ML estimates.

rhombohedral Hg₂Zn₄Be₆Se₉S₃ in No. 160 by ML-TASK -> estimated VBM–CBM gap 2.39 eV
orthorhombic CoTm₂LiGe₄ in No. 63 by ML-r²SCAN -> elastic shear modulus 51 GPa
AgAuZn in Imm2, (101) surface by ML-r²SCAN -> work function Φ 4.53 eV
thallium (0001)/tin selenide monolayer junction by ML-r2SCAN+rVV10 with HSE06 band edges (remark: this method failed a lab check) -> φBn 0.46 eV